La0.5Y0.5Al0.5In0.5O3/Ba0.5Sr0.5Sn0.25Ti0.75O3 heterostructure grown on KTa0.75Nb0.25O3(001) by an ML model of a dielectric-dependent hybrid + spin-orbit coupling (remark: this method failed a lab check) → valence-band offset (La0.5Y0.5Al0.5In0.5O3 minus Ba0.5Sr0.5Sn0.25Ti0.75O3) -0.24 eV
CsAlAs2O7(100) (P-1) by ML-DFT (r2SCAN) → ionization potential 7.02 eV